Ca5PbCl12 (space group P21), (001) surface by ML-r2SCAN+rVV10 → specific surface energy 0.31 J m-2